## La2Ni3/Ga2AsSb(110) metal-semiconductor junction
ML-r2SCAN results
energy per unit interface area: -1.6 J m-2

## PdZn/4H-SiC(0001) metal-semiconductor junction
ML-r2SCAN results
energy per unit interface area: 1.7 J m-2

## Hf2Pd on AlN(10-10)
ML-r2SCAN results
energy per unit interface area: 1.5 J m-2

## TaGe2/ZnS(110) metal-semiconductor junction
ML-r2SCAN results
energy per unit interface area: 1.2 J m-2

## HfSi2/InGaP2(110) metal-semiconductor junction
ML-r2SCAN results
energy per unit interface area: 0.4 J m-2

## TiPt3/BP(001) metal-semiconductor junction
ML-r2SCAN results
energy per unit interface area: 1.2 J m-2

## HfGe2/Si(111) metal-semiconductor junction
ML-r2SCAN results
energy per unit interface area: 0.7 J m-2

## RuO2/InAlP2(110) metal-semiconductor junction
ML-r2SCAN results
energy per unit interface area: -4.2 J m-2

## TaRu/c-BN(001) metal-semiconductor junction
ML-r2SCAN results
energy per unit interface area: 3.4 J m-2

## ZrPt3 on AlGaN2(000-1)
ML-r2SCAN results
energy per unit interface area: 1.8 J m-2

## ScRu on β-Ga2O3(100)
ML-r2SCAN results
energy per unit interface area: -3.0 J m-2

## Zr3Au/β-Ga2O3(-201) metal-semiconductor junction
ML-r2SCAN results
energy per unit interface area: -4.3 J m-2

## MoRh3 on AlGaAs2(110)
ML-r2SCAN results
energy per unit interface area: 0.6 J m-2

## SrVO3 on Ge(110)
ML-r2SCAN results
energy per unit interface area: -0.1 J m-2

## CuZn/GaSb(001) metal-semiconductor junction
ML-r2SCAN results
energy per unit interface area: 0.9 J m-2

## ZrNi/GaN(000-1) metal-semiconductor junction
ML-r2SCAN results
energy per unit interface area: -0.3 J m-2